Calculated results with some random noise added

HfO2 (Pca21), C on O's site next to Zr on Hf's site
functional: approximate HSE06
(+/2−) CTL above the VBM: 2.74 eV